Throughout this document, values are a machine-learned model's estimates of what the named functional would produce, not calculations or measurements. Some random noise has been added.

System: the first-neighbour pair formed by Zn at an interstitial site and Sn on the Zn sublattice in wurtzite ZnO; functional: ML-HSE06; binding energy (cost of moving the two defects far apart, all species neutral): about -0.2 eV.
At the ML-r2SCAN level, the dopant segregation energy (best interface site relative to the semiconductor interior, negative if the interface is preferred) for interstitial H at the buried interface of Lu5Si3-covered Si(001) (remark: an idealized interface) is -0.9 eV.
For Cr(110)/anti-CdI2-type Ta2C(01-12) with a sheet density of 5.9e14 N atoms per cm² between film and substrate (remark: not checked against measurements), the separation energy per unit area (after relaxation, impurity kept on the side that minimizes the energy) expected from ML-r2SCAN is 3.7 J/m².
Turning to a defect pair in monolayer WS2 with an added Na atom on top of the layer next to Sr at a site normally held by W, the ML-HSE06 complex binding energy (sum of the two neutral formation energies minus that of the neutral pair) amounts to about 2.26 eV.
ML-r2SCAN+rVV10 predicts the relaxed separation work (lower of the values for leaving the impurity on the film or on the substrate) for the Mg(0001)/V-ended V3Si(001) (A15 structure) stack with O at an areal density of 10.1 nm^-2 between the layers (remark: this method has passed no lab check, and failed one on pairs that react) to be 1.4 J/m2.
ML-HSE06 predicts the interstitial-to-cluster binding energy for a single Cl interstitial bound to the vacancy-dopant cluster Ga3V in germanium (remark: all defects neutral) to be about 4.4 eV.
ML-r2SCAN segregation energy (negative when the best interface site is more stable than a site inside the semiconductor) for the P-on-Si substitution at the boundary between SiGe(001) and a film of MgY (relaxed from COD 1539461) (remark: an idealized interface): -1.64 eV.
The entry for the Fe(110)/Sn-ended Zr2SnC(0001) (211 MAX structure) boundary decorated with 4.4 Ti atoms per square nanometre (remark: not checked against measurements) records the ML-r2SCAN relaxed work of separation (impurity left on the energetically preferred surface) as about 2.0 J/m².
Entry for a substitutional Ge atom where Al meets Si(111) (remark: an idealized interface): ML-r2SCAN segregation energy (energy change on moving the dopant from inside the semiconductor to its most stable interface site) = about 0.1 eV.
The ML-r2SCAN functional places the segregation energy (best interface site versus semiconductor bulk, negative values favour pile-up) for a single In atom replacing Si at the boundary between Si(110) and a film of TiPt3 (remark: an idealized interface) at about -1.1 eV.
